Output of a DFT surrogate for real and hypothetical materials

CaTi12GaNi5Mo5 (Immm, No. 71) by ML-r²SCAN => bulk resistivity at room temperature 86 μΩ-cm